Estimates from a network trained on simulations

1. Rh5Ga2 [Cmcm]: ML-DFT (r2SCAN) reflectance at 650 nm 67.5 %
2. Sr$_{3}$Nb$_{2}$ScO$_{9}$ [P4/mmm, No. 123]: ML-r2SCAN+U reflectance at 650 nm 5.3 %
3. Y3Cu12Ga [P4/mmm]: ML-DFT (r2SCAN) reflectance at 650 nm 62.4 %
4. WIr$_{3}$Ga$_{2}$ [P4/mmm, No. 123]: ML-DFT (r2SCAN) reflectance at 650 nm 56.6 %
5. Mg$_{2}$CuSb$_{3}$As$_{3}$ [C2/m, No. 12]: ML-r2SCAN+rVV10 reflectance at 650 nm 46.6 %
6. ScPdIn$_{5}$ [P4/mmm, No. 123]: ML-DFT (r2SCAN) reflectance at 650 nm 64.2 %
7. HfGeCrMn [F-43m]: ML-DFT (r2SCAN) reflectance at 650 nm 52.1 %
8. Po2PSe4 [I-42m]: ML-DFT (r2SCAN) reflectance at 650 nm 41.0 %
9. AlCuGa$_{6}$ [P4/mmm, No. 123]: ML-DFT (r2SCAN) reflectance at 650 nm 87.8 %
10. Te$_{3}$IrPtSe$_{3}$ [P4mm, No. 99]: ML-r2SCAN+rVV10 reflectance at 650 nm 48.7 %
11. LiAu$_{4}$InSn$_{6}$ [R3m, No. 160]: ML-DFT (r2SCAN) reflectance at 650 nm 69.8 %
12. InRuP [Pnma, No. 62]: ML-DFT (r2SCAN) reflectance at 650 nm 47.2 %
13. Ag$_{5}$Ir$_{3}$ [I$\bar{4}$m2, No. 119]: ML-DFT (r2SCAN) reflectance at 650 nm 68.6 %
14. ZrTiP2Si4 [Amm2]: ML-DFT (r2SCAN) reflectance at 650 nm 52.5 %
15. TiCoPtRh [Pmmm, No. 47]: ML-DFT (r2SCAN) reflectance at 650 nm 63.1 %
16. Ti$_{6}$NbIn [P4/nbm, No. 125]: ML-DFT (r2SCAN) reflectance at 650 nm 56.6 %
17. Nd$_{2}$Cu$_{3}$AgAs$_{3}$Au [I4/mmm, No. 139]: ML-DFT (r2SCAN) reflectance at 650 nm 49.5 %
18. YZn5Ga7 [Imm2]: ML-DFT (r2SCAN) reflectance at 650 nm 79.8 %
19. Ta$_{2}$CoAs [P2$_{1}$/m, No. 11]: ML-DFT (r2SCAN) reflectance at 650 nm 50.7 %
20. SrTi$_{7}$Nb$_{7}$Cr$_{14}$Au$_{4}$ [P$\bar{4}$2m, No. 111]: ML-DFT (r2SCAN) reflectance at 650 nm 57.3 %
21. HoZn3Co3Ni11Au2 [R-3m]: ML-DFT (r2SCAN) reflectance at 650 nm 65.4 %
22. Ta$_{3}$Hf [Pmm2, No. 25]: ML-DFT (r2SCAN) reflectance at 650 nm 62.1 %
23. Y$_{5}$CuGeP$_{2}$Rh$_{4}$ [C2/m, No. 12]: ML-DFT (r2SCAN) reflectance at 650 nm 49.0 %
24. YNiIn [Pnma, No. 62]: ML-DFT (r2SCAN) reflectance at 650 nm 54.4 %